compound & method & remark & work of separation [J m-2] \\
\hline
Fm-3m Pt(111) on Fm-3m PtIn2(111) & ML-r²SCAN+rVV10 & this method failed a lab check & 2.8 \\